Estimated by a model fitted to DFT

{"compound": "thortveitite-type In2Si2O7(110) on a hexagonal BN(0001) substrate", "method": "ML-estimated r2SCAN+rVV10", "work of separation [J m⁻²]": 0.37}
{"compound": "hexagonal Ru7B3(0001) on a cubic VH2(111) substrate", "method": "ML-estimated r2SCAN+rVV10", "work of separation [J m⁻²]": 3.72}
{"compound": "Pm-3m NbIr3(111) on P6/mmm ZrB2(0001)", "method": "ML-estimated r2SCAN+rVV10", "work of separation [J m⁻²]": 6.06}
{"compound": "tetragonal AlGaAs2(100) [zincblende (110)] on a tetragonal AgInS2(110) substrate", "method": "ML-estimated r2SCAN+rVV10", "work of separation [J m⁻²]": 1.63}
{"compound": "tetragonal WB(001) on an orthorhombic CuSbS2(001) substrate", "method": "ML-estimated r2SCAN+rVV10", "remark": "this method failed a lab check: work of separation", "work of separation [J m⁻²]": 1.47}
{"compound": "L10 MnPt(101) on an orthorhombic BaTiO3(100) substrate", "method": "ML-estimated r2SCAN+rVV10", "remark": "this method failed a lab check: work of separation", "work of separation [J m⁻²]": 1.61}
{"compound": "ZnF2(100) (rutile type)/Bi(0001) interface", "method": "ML-estimated r2SCAN+rVV10", "remark": "this method has passed no lab check, and failed one on pairs that react", "work of separation [J m⁻²]": 0.28}
{"compound": "Fm-3m Pd(111) on Fm-3m Cs2SnCl6(110)", "method": "ML-estimated r2SCAN+rVV10", "remark": "this method failed a lab check: work of separation", "work of separation [J m⁻²]": 0.45}
{"compound": "orthorhombic TiGe2(111) on a hexagonal Tc(0001) substrate", "method": "ML-estimated r2SCAN+rVV10", "work of separation [J m⁻²]": 3.33}
{"compound": "hexagonal Ti2AlC(0001) on an orthorhombic Ir2Si(010) substrate", "method": "ML-estimated r2SCAN+rVV10", "work of separation [J m⁻²]": 5.75}
{"compound": "P4/nmm PaAs2(001) on Fm-3m Pd(100)", "method": "ML-estimated r2SCAN+rVV10", "work of separation [J m⁻²]": 3.51}
{"compound": "Pm-3m TiRe(100) on R-3m B(01-12)", "method": "ML-estimated r2SCAN+rVV10", "remark": "this method failed a lab check: work of separation", "work of separation [J m⁻²]": 5.43}
{"compound": "Fm-3m Cu(111) on Fd-3m YNi2(110)", "method": "ML-estimated r2SCAN+rVV10", "work of separation [J m⁻²]": 3.4}
{"compound": "η′-Cu6Sn5(001) on a B2 TbMg(110) substrate", "method": "ML-estimated r2SCAN+rVV10", "work of separation [J m⁻²]": 2.23}
{"compound": "tetragonal MnGa(001) on a tetragonal InGaP2(100) [zincblende (110)] substrate", "method": "ML-estimated r2SCAN+rVV10", "remark": "this method failed a lab check: work of separation", "work of separation [J m⁻²]": 2.38}
{"compound": "C2/m TaSb2(20-1) on C2/c SrGa4O7(100)", "method": "ML-estimated r2SCAN+rVV10", "remark": "this method failed a lab check: work of separation", "work of separation [J m⁻²]": 1.07}
{"compound": "cubic ZrB12(111) on a cubic TmMg(100) substrate", "method": "ML-estimated r2SCAN+rVV10", "work of separation [J m⁻²]": 4.39}
{"compound": "tetragonal TaO2(110) on a tetragonal SrO2(001) substrate", "method": "ML-estimated r2SCAN+rVV10", "remark": "this method failed a lab check: work of separation", "work of separation [J m⁻²]": 0.83}
{"compound": "Pm-3n Nb3Sn(110) on P-4m2 HgCdTe2(100) [zincblende (110)]", "method": "ML-estimated r2SCAN+rVV10", "remark": "this method failed a lab check: work of separation", "work of separation [J m⁻²]": 2.52}
{"compound": "trigonal IrGe4(0001) on a 6H SiC(0001)A substrate", "method": "ML-estimated r2SCAN+rVV10", "remark": "this method failed a lab check: work of separation", "work of separation [J m⁻²]": 4.32}
{"compound": "hexagonal VB2(10-11) on a trigonal Ag2F(10-10) substrate", "method": "ML-estimated r2SCAN+rVV10", "work of separation [J m⁻²]": 1.78}
{"compound": "I4/mcm CuAl2(101) on I4/mcm SrS2(100)", "method": "ML-estimated r2SCAN+rVV10", "remark": "this method failed a lab check: work of separation", "work of separation [J m⁻²]": 1.79}
{"compound": "fcc Pd(100) on a cubic Cs2SnCl6(100) substrate", "method": "ML-estimated r2SCAN+rVV10", "remark": "this method failed a lab check: work of separation", "work of separation [J m⁻²]": 0.38}
{"compound": "MoSi2-type OsAl2(001) on an orthorhombic ThSe2(100) substrate", "method": "ML-estimated r2SCAN+rVV10", "work of separation [J m⁻²]": 0.99}